Surrogate-model predictions (not simulated directly):

[ML-HSE06 + spin-orbit coupling] InP/In0.5Al0.5As0.625Sb0.375 on InAs(001) (remark: this method failed a lab check): electron barrier from the first layer into the second = 0.3 eV
[ML-HSE06 + spin-orbit coupling] GaSb/Al0.75Ga0.25Sb on In0.375Ga0.625As(001) (remark: this method failed a lab check): electron barrier from the first layer into the second = -0.1 eV
[ML-HSE06 + spin-orbit coupling] SiGe (12.5% Ge)–SiGe (34.375% Ge) heterointerface, (001) orientation, at the in-plane lattice constant of Si0.5Ge0.5 (remark: this method failed a lab check): electron barrier from the first layer into the second = 0.2 eV
[ML-HSE06 + spin-orbit coupling] InAs–In0.0625Al0.625Ga0.3125Sb heterointerface, (001) orientation, at the in-plane lattice constant of GaP (remark: this method failed a lab check): electron barrier from the first layer into the second = 0.4 eV
[ML-HSE06 + spin-orbit coupling] Si0.03125Ge0.96875/GaAs0.75Sb0.25 on Ge(001) (remark: this method failed a lab check): electron barrier from the first layer into the second = 0.0 eV
[ML-HSE06 + spin-orbit coupling] InSb–Hg0.125Cd0.25Mg0.625Te heterointerface, (001) orientation, at the in-plane lattice constant of CdTe (remark: this method failed a lab check): electron barrier from the first layer into the second = 0.8 eV
[ML-HSE06 + spin-orbit coupling] AlAsSb (87.5% Sb)–In0.5Al0.5As0.5Sb0.5 heterointerface, (001) orientation, at the in-plane lattice constant of AlAs0.1875Sb0.8125 (remark: this method failed a lab check): electron barrier from the first layer into the second = -0.4 eV
[ML-HSE06 + spin-orbit coupling] In0.25Al0.125Ga0.625As–InAs heterointerface, (001) orientation, at the in-plane lattice constant of InP (remark: this method failed a lab check): electron barrier from the first layer into the second = -0.4 eV
[ML-HSE06 + spin-orbit coupling] GaP0.375Sb0.625/AlAs on In0.375Al0.625As(001) (remark: this method failed a lab check): electron barrier from the first layer into the second = -0.2 eV
[ML-HSE06 + spin-orbit coupling] In0.9375Al0.0625As0.1875P0.8125–In0.5Ga0.5As0.875P0.125 heterointerface, (110) orientation, at the in-plane lattice constant of InP (remark: this method failed a lab check): electron barrier from the first layer into the second = -0.3 eV
[ML-HSE06 + spin-orbit coupling] InAlAs (87.5% In)–In0.9375Al0.0625As0.6875Sb0.3125 heterointerface, (001) orientation, at the in-plane lattice constant of In0.55Ga0.45As (remark: this method failed a lab check): electron barrier from the first layer into the second = 0.0 eV
[ML-HSE06 + spin-orbit coupling] In0.9375Ga0.0625As/In0.875Ga0.125As0.6875P0.3125 on InP(001) (remark: this method failed a lab check): electron barrier from the first layer into the second = 0.2 eV
[ML-HSE06 + spin-orbit coupling] In0.6875Al0.3125As0.875Sb0.125/InP on GaAs(001) (remark: this method failed a lab check): electron barrier from the first layer into the second = 0.0 eV
[ML-HSE06 + spin-orbit coupling] AlGaP (12.5% Al)–AlGaP (93.75% Al) heterointerface, (001) orientation, at the in-plane lattice constant of AlAs0.625P0.375 (remark: this method failed a lab check): electron barrier from the first layer into the second = -0.3 eV
[ML-HSE06 + spin-orbit coupling] InAlAs (50% In)–InAlAs (75% In) heterointerface, (001) orientation, at the in-plane lattice constant of GaAs (remark: this method failed a lab check): electron barrier from the first layer into the second = -0.4 eV
[ML-HSE06 + spin-orbit coupling] InGaP (93.75% In)–Zn0.3125Cd0.625Mg0.0625S0.6875Se0.3125 heterointerface, (001) orientation, at the in-plane lattice constant of AlAs0.8125Sb0.1875 (remark: this method failed a lab check): electron barrier from the first layer into the second = -0.1 eV